1. Ga22Te78 glass (at.%): ML-HSE06 hybrid DFT (remark: a learned potential made the glass) predicted Eg excluding tail states 1.28 eV